Surrogate-model predictions

crystal & space group & case & theory & remark & result \\
\hline
4H-silicon carbide & - & P-on-C substitution paired with a vanadium-on-C substitution & ML-estimated HSE06 hybrid DFT & shallow levels aren't counted & E(1+/2+) - E$_{VBM}$ 1.53 eV \\
wurtzite AlN & - & B in place of one Al atom next to an In atom occupying an Al site & estimated HSE06 & - & charge-conserving binding energy for B_Al(0) + In_Al(0) + 2 e⁻ → B_Al–In_Al(-2) 0.22 eV \\
monoclinic ZrO2 & P21/c & V_O vacancy next to a N atom at an interstitial site & ML-estimated HSE06 & - & binding energy (positive if they attract) (v_O(+2) + N_i(+2) → v_O–N_i(+4)) -0.05 eV \\
monoclinic HfO2 & - & first-neighbour pair formed by an interstitial N atom and the N interstitial & estimated HSE06 & - & energy lowering upon pairing, N_i(-3) + N_i(-1) → N_i–N_i(-4) -0.04 eV \\